ML estimates for known or invented materials (not simulated directly).

According to ML-r2SCAN and HSE06, BaRhTeO6 (P312) has a maximum e$_{33}$ over all directions of 0.20 C/m2.
According to ML-r2SCAN+rVV10 and r2SCAN, BaAg$_{2}$GeTe$_{2}$O$_{2}$ (#5) has a maximum e$_{33}$ over all directions of 0.51 C/m2.